Estimated by a model fitted to DFT

P-3m1 MgBr2(0001) on Pnma MoO3(100) | ML-predicted r²SCAN+rVV10 | separation work 0.17 J m⁻²
CoSi2(110) [Fm-3m]/SrPd2(111) [Fd-3m] junction | ML-predicted r²SCAN+rVV10 | separation work 2.32 J m⁻²
Zn(0001) [P6_3/mmc]/LaRh(010) [Cmcm] junction | ML-predicted r²SCAN+rVV10 | separation work 1.76 J m⁻²
Ru5Si3(010) [Pbam]/NbB2(11-20) [P6/mmm] junction | ML-predicted r²SCAN+rVV10 | separation work 4.29 J m⁻²
orthorhombic perovskite-structured LaGaO3(100)/Nb(110) interface | ML-predicted r²SCAN+rVV10 (remark: this method failed a lab check: a work of adhesion's change between two substrates) | ideal work of separation (W_sep) 2.63 J m⁻²
Tb(0001) [P6_3/mmc]/Nb3Au(111) [Pm-3n] junction | ML-predicted r²SCAN+rVV10 | separation work 3.35 J m⁻²
SnSe(100) [Pnma]/NaInSe2(10-11) [R-3m] junction | ML-predicted r²SCAN+rVV10 | separation work 0.34 J m⁻²
HfZrO4(001) [P2_1] [ferroelectric hafnia (100)]/LiZnN(110) [F-43m] junction | ML-predicted r²SCAN+rVV10 | separation work 1.26 J m⁻²